# ML estimates for materials that may not exist (not simulated directly)

Calculations on a LaIr2/Ga2AsP(001) Schottky contact with ML-r2SCAN meta-GGA yield an interface energy per unit area of 0.06 J/m². Calculations on ErAs on H-terminated diamond(001) with ML-r2SCAN meta-GGA yield an interface energy per unit area of 1.61 J/m².